{"formula": "Pt with S in solid solution (700 K)", "xc": "ML-r2SCAN", "ΔG_seg at grain boundaries [eV]": -1.18}
{"formula": "Chevrel-phase Mo3Te4(11-20)/cubic HfO2(111)", "xc": "ML-r2SCAN+rVV10 with HSE06 band edges", "remark": "this method failed a lab check", "Φ_Bn [eV]": 2.53}
{"formula": "In0.5Al0.1875Ga0.3125As/Cd0.8125Mg0.1875S0.8125Te0.1875 heterojunction on ZnSe0.9375Te0.0625(110)", "xc": "ML-HSE06 + spin-orbit coupling", "remark": "this method failed a lab check", "conduction band offset ΔE_c (positive if lower in In0.5Al0.1875Ga0.3125As) [eV]": -0.17}
{"formula": "P3221 SiO2(10-10) on R-3c AlF3(11-20)", "xc": "ML-r2SCAN+rVV10", "remark": "this method failed a lab check", "work of separation W_sep [J m⁻²]": 2.70}